compound, space group, theory, estimated energy band gap [eV]
Sn₅S₆, C2/m, ML-DFT-HSE06, 0.0
C₄H₁₆I₄N₂O₂Pb, P2₁/c, ML-DFT-HSE06, 2.6
6H-perovskite Ir₂BiBa₃O₉, -, ML-DFT-HSE06, 0.7
NaCaCu2O4, I4/mmm, ML-DFT-HSE06, 0.0
Ti₄AgC₃, R3̄m, ML-DFT-HSE06, 0.0
Pa₂Co₃O₁₀, C2/c, ML-DFT-HSE06, 2.0
BiCrSe2, P21/c, ML-DFT-HSE06, 0.1
Ca₂Sb₂S₅, P2₁/c, ML-G0W0 with spin-orbit coupling, 2.4